Estimates, from a fitted model

For each compound: ML-estimated energy gap [eV]; ML-estimated average atomic volume [Å³/atom]; ML-estimated formation enthalpy [eV per atom]
CeCsS3 2.3 29 -1.78
NaYGe2Se6 2.0 26 -0.96
AgLaKS3 2.6 26 -1.53
Ho0.33In0.67FeO3 1.9 11.4 -2.16
Ba2As1.32Bi0.68Se5 1.2 30 -1.16
LiNbS0.3O2.7 2.7 11.6 -2.63
Zn2Se4AgIn 1.4 25 -0.64
CsBaCS2.82I0.18F 3.8 27 -1.69
Mg0.06Sc0.94N 1.4 11.3 -2.10
Y3DyS6 2.3 23 -2.37
GaPdRbF6 3.1 14.9 -2.53
MgSc1.94Ga0.06F8 (C2/m, monoclinic) 9.4 14.0 -4.10
In0.02Ga0.98N 3.2 11.6 -0.71
CrH9Br1.2Cl1.8N3 2.7 12.1 -0.62
Sn3Ta2F16 4.7 14.5 -2.93
Fe2CaSi2H4O10 2.6 9.6 -2.14